Machine-learning estimates, not calculations

| Formula | Space group | System | Functional | Result |
|---|---|---|---|---|
| beta-SiC | - | substitutional N on the Si sublattice next to a Mn_i interstitial | estimated HSE06 | complex binding energy, N_Si(+1) + Mn_i(0) → N_Si–Mn_i(+1) 1.65 eV |
| monoclinic HfO2 | - | complex of a Nb_Hf substitution and interstitial fluorine | estimated HSE06 | binding energy associated with Nb_Hf(+1) + F_i(0) → Nb_Hf–F_i(+1) -0.02 eV |
| wurtzite GaN | - | first-neighbour pair formed by the Sn-on-Ga substitution and one Hf atom in place of a host Ga atom | estimated HSE06 | pair binding energy (Hf_Ga(+1) + Sn_Ga(+1) + 2 e⁻ → Hf_Ga–Sn_Ga(0)) -0.31 eV |
| In0.5Ga0.5As, with In and Ga in alternate (001) planes (the real alloy is mostly random) | - | 1NN complex of a single Na interstitial with Y at a site normally held by In | surrogate HSE06 | pair binding energy (Y_In(0) + Na_i(+1) → Y_In–Na_i(+1)) 0.04 eV |
| diamond cubic Si | - | first-neighbour pair formed by the Cl interstitial and one B atom in place of a host Si atom | ML-HSE06 | charge-conserving binding energy for B_Si(-1) + Cl_i(+1) → B_Si–Cl_i(0) 0.77 eV |
| tetragonal GeO2 | - | S substituting for O paired with Sb substituting for Ge | ML-predicted HSE06 | complex binding energy for total charge +3 -0.72 eV |
| cubic In2O3 | - | complex of S at a site normally held by O and Ca on the In sublattice at nearest-neighbour separation | ML-HSE06 | binding energy at E_F = the host's own trapped hole's level 2.34 eV |
| 2H-WSe2 | P63/mmc | Cl on Se's site next to Hf on W's site | ML-HSE06 | binding energy (positive if they attract) (Fermi level at the valence band's top) 0.84 eV |
| zinc-blende GaAs | - | 1NN complex of the Na_Ga substitutional defect with the Si_Ga substitutional defect | surrogate HSE06 | neutral-state association energy 1.74 eV |
| diamond-cubic Ge | - | defect pair of a substitutional Ga atom and vanadium in an interstitial position | surrogate hybrid DFT (HSE06) | binding energy of the complex (Ga$_\text{Ge}$′ + vanadium$_\text{i}^{••}$ -> (Ga$_\text{Ge}$-vanadium$_\text{i}$)$^{•}$, > 0 is attractive) 0.8 eV |
| cubic Y2O3 | Ia-3 | In on Y's site next to interstitial Ni | ML-HSE06 | binding energy for all-neutral constituents 0.4 eV |
| monoclinic ZrO2 | P21/c | Sn occupying one Zr site and Ge at a site normally held by Zr on neighbouring sites | estimated HSE06 | binding energy (positive if they attract) (between neutral defects) 0.22 eV |
| hafnon, HfSiO4 | - | B on Hf's site next to interstitial K | estimated HSE06 | defect-pair binding energy for B_Hf(-3) + K_i(-1) → B_Hf–K_i(-4) 1.35 eV |
| beta-Ga2O3 | C2/m | nearest-neighbour configuration of substitutional F on the O site and substitutional Br on the O site | ML-predicted HSE06 | pair binding energy for a Fermi level at the conduction band's bottom -0.25 eV |
| α-quartz SiO2 | - | single Li interstitial adjacent to Se substituting for O | estimated HSE06 | binding energy for Se_O(+2) + Li_i(+1) → Se_O–Li_i(+3) -1.56 eV |
| h-BN | P63/mmc | Mo on B's site next to Ta on B's site | surrogate HSE06 | neutral complex dissociation energy 1.48 eV |
| diamond (C) | - | substitutional Ag on the C site and one Ge atom in place of a host C atom on neighbouring sites | ML-predicted HSE06 | energy released by the reaction Ag_C(0) + Ge_C(0) → Ag_C–Ge_C(0) 1.26 eV |
| HfZrO4 | Pc | In_Zr-N_O pair, an ordered alloy | surrogate HSE06 | fixed-charge binding energy (q = +2) 1 eV |
| zinc-blende AlAs | - | Sb on Al's site next to interstitial H | estimated HSE06 | pair binding energy for a Fermi level at mid-gap 1.31 eV |
| crystalline InGaZnO4, with Ga and Zn ordered in rows | - | nearest-neighbour configuration of one B atom in place of a host Zn atom and the Nb-on-Zn substitution | ML-HSE06 | binding energy (attraction positive) for B_Zn(+1) + Nb_Zn(+1) → B_Zn–Nb_Zn(+2) -0.03 eV |
| zinc-blende InP | F-43m | nearest-neighbor pair of silicon replacing a phosphorus atom and a La_In substitution | ML-estimated HSE06 | complex binding energy with E_F at the valence band's top 0.16 eV |
| rutile SnO2 | - | Ga on Sn's site next to P on Sn's site | surrogate HSE06 | binding energy of the neutral pair 2.74 eV |
| α-Al2O3 | - | Lu_Al-Sn_Al pair | ML-predicted HSE06 | stabilization energy of the pair in Lu_Al(0) + Sn_Al(-1) → Lu_Al–Sn_Al(-1) 0.34 eV |
| fluorite CaF2 | - | nearest-neighbor pair of strontium substituting for calcium and substitutional fluorine on the calcium sublattice | ML-estimated HSE06 | stabilization energy of the pair in F_Ca(+3) + Sr_Ca(0) → F_Ca–Sr_Ca(+3) 0.48 eV |
| Si2N2O | Cmc21 | W occupying one Si site adjacent to Be substituting for Si | ML-estimated HSE06 | binding energy for Be_Si(-2) + W_Si(+2) → Be_Si–W_Si(0) 3.1 eV |
| wurtzite AlN | P63mc | Mn_Al-Si_N complex | ML-HSE06 | binding energy in the neutral charge state 1.73 eV |
| bulk 2H-MoS2 | - | complex of a Ba atom occupying a Mo site and a Mo vacancy | ML-HSE06 | binding energy of the 0 complex 3.01 eV |